Calculated results with some random noise added

| Compound | Space group | Case | Functional | Result |
|---|---|---|---|---|
| monoclinic HfO2 | P21/c | Ba on Hf's site next to interstitial Cu | approximate HSE | transition level above valence band (0/-1) 2.98 eV |
| 3C-SiC | - | Si-vacancy-assisted migration of Si-site Ge, neutral charge state, unpaired electrons: 2 | approximate r²SCAN | migration barrier (in all three dimensions) 5.14 eV |
| ordered Hf₀.₅Zr₀.₅O₂ | No. 7 | N–Y complex (N_O–Y_Hf), long-range-ordered alloy | approximate HSE | binding energy (positive if they attract) (Fermi level at the conduction band's bottom) 0.03 eV |